These calculated values have been blurred a little, so none is exact

Substitutional C on the O site as a nearest neighbour of Sr at a site normally held by Hf in Hf0.5Zr0.5O2 in hafnia's polar orthorhombic form, with Hf and Zr in alternate (001) planes was studied in approximate HSE06, where its E(0/-1) − E_VBM equals 3.62 eV.

Within approximate HSE06, Au on the Si sublattice and a single O interstitial side by side in silicon is found to have a thermodynamic charge transition level (+1/0) from the valence band of 0.5 eV.

A single Ca atom replacing Ga in the first coordination shell of the C_N substitutional defect in hexagonal GaN was studied in approximate HSE06, where its -1/-2 level, VBM-referenced equals 2.37 eV.

The V_N defect in the first coordination shell of an empty B lattice site in bulk hexagonal BN was studied in approximate HSE06 (remark: the host may rearrange around v_B–v_N(-2)), where its -1/-2 charge-state transition energy above the VBM equals 4.13 eV.